Surrogate-model predictions

{"formula": "Hf0.5Zr0.5O2 in hafnia's polar orthorhombic form, with Hf and Zr in alternate (001) planes", "case": "single Hf atom replacing Zr and the O monovacancy side by side", "xc": "ML-HSE06", "binding energy (positive if they attract) (between neutral defects) [eV]": 0.05}
{"formula": "alpha-quartz SiO2", "sg": "P3221", "case": "Y occupying one Si site next to an interstitial Li atom", "xc": "ML-estimated HSE06", "defect-pair binding energy for Y_Si(+1) + Li_i(+1) → Y_Si–Li_i(+2) [eV]": 0.03}
{"formula": "hexagonal GeO2", "case": "Nb in place of one Ge atom paired with W at a Ge site", "xc": "estimated HSE06", "binding energy for all-neutral constituents [eV]": 0.57}
{"formula": "diamond cubic Si", "case": "V_Si vacancy next to a copper interstitial", "xc": "ML-estimated HSE06", "binding energy for all-neutral constituents [eV]": 2.01}
{"formula": "wurtzite ZnO", "sg": "P63mc", "case": "Cl at an O site paired with an extra, interstitial N atom", "xc": "estimated HSE06", "reaction energy gain for Cl_O(+1) + N_i(-1) → Cl_O–N_i(0) [eV]": 0.59}
{"formula": "SiGe, ordered as zinc blende (the real alloy is random)", "case": "complex of As at a Si site and W replacing a Ge atom", "xc": "ML-predicted HSE06", "complex binding energy for total charge +2 [eV]": -0.09}
{"formula": "polar orthorhombic HfO2", "case": "Ni on the Hf site next to a vacancy on the O site", "xc": "estimated HSE06", "binding energy (Fermi level at the conduction band's bottom) [eV]": 0.47}
{"formula": "bulk 2H-MoS2", "case": "Mg on Mo's site next to Te on S's site", "xc": "ML-estimated HSE06", "association energy for Mg_Mo(-1) + Te_S(0) → Mg_Mo–Te_S(-1) [eV]": 0.59}